formula & symmetry & functional & E$_{form}$ [eV per atom] \\
\hline
Na3LiIn8S8N4 & P4nc & ML-r²SCAN+rVV10 & -0.70 \\